Q: What does ML-DFT (r2SCAN) give for Sr2ThNb2WO12 [C2/c]?
A: The electron effective mass is 6.1 electron masses.

Q: What does ML-DFT (r2SCAN) give for CSnMoO6 [Fmmm]?
A: The electron effective mass is 2.02 electron masses.

Q: What does ML-r²SCAN+rVV10 give for GaAgGeSe4 [I-4]?
A: The electron effective mass is 0.224 electron masses.

Q: What does ML-r²SCAN, without spin-orbit coupling, over all directions give for Ca3Li6C3Br4Cl4 [P-1]?
A: The electron effective mass is 1.72 electron masses.

Task: estimate the ML-r²SCAN+U result for TaInCa2O6 [P-1].
Answer: electron effective mass 0.78 electron masses

Q: What does ML-HSE06 with spin-orbit coupling where it matters, over all directions give for Al2MgSiAs4 [I-42m]?
A: The electron effective mass is 0.34 electron masses.

Task: estimate the ML-r²SCAN+U result for Mo6NaO11 [Cmc2_1].
Answer: electron effective mass 8.1 electron masses

Q: What does ML-DFT (r2SCAN) give for Sr2PbS3F2 [P-3]?
A: The electron effective mass is 0.56 electron masses.

Task: estimate the ML-r²SCAN+rVV10 result for C18H14BrN3O2Te [P-1].
Answer: electron effective mass 5.8 electron masses

Task: estimate the ML-DFT (r2SCAN) result for NpPaLiO6 [P-31c].
Answer: electron effective mass 13.3 electron masses

Q: What does ML-r²SCAN+rVV10 give for C11H14ClBO3Ta [Cc]?
A: The electron effective mass is 11.9 electron masses.

Q: What does ML-r²SCAN+U give for MoK3F7 [Cm]?
A: The electron effective mass is 14.1 electron masses.

Q: What does ML-r²SCAN+rVV10 give for Sn3H10C18S7 [C2/m]?
A: The electron effective mass is 0.85 electron masses.

Q: What does ML-DFT (r2SCAN) give for Ru6V3TiRb9SeO29 [P-1]?
A: The electron effective mass is 22.0 electron masses.

Q: What does ML-HSE06 with spin-orbit coupling where it matters, over all directions give for Cs3AsTe3 [P2_1/m] (carriers: electrons)?
A: The electron effective mass is 0.87 electron masses.

Q: What does ML-r²SCAN+U give for MnHfAtO6 [Pmm2]?
A: The electron effective mass is 1.08 electron masses.